## AuAl₂TiS₅ (P2₁/m)
ML-r²SCAN+rVV10 results
modulus of rigidity: 25 GPa

## CaLaZr₃Ir₃ (Immm)
ML-r2SCAN meta-GGA results
modulus of rigidity: 33 GPa